Na3Zn2Tc3SeO13 (P2/m) / ML-r²SCAN+rVV10 / hole mass: 7.5 m_e
SnP2O3Cl8 (P-1) / ML-r²SCAN+rVV10 / hole mass: 8.4 m_e
Na2LiTlCl4 (P-1) / ML-r²SCAN+rVV10 / hole mass: 1.58 m_e
Se5H10BrN3O (P-1) / ML-r²SCAN+rVV10 / hole mass: 2.96 m_e
CsRb3Ag2As2 (Pm) / ML-r²SCAN+rVV10 / hole mass: 3.5 m_e
YCuOS (P4/nmm) / ML-r2SCAN / hole mass: 1.09 m_e
germanium carbide (GeC) (Pc) / ML-r²SCAN+rVV10 / hole mass: 0.68 m_e
Rb2Zr3Cu4C2O15 (Cm) / ML-r2SCAN / hole mass: 7.5 m_e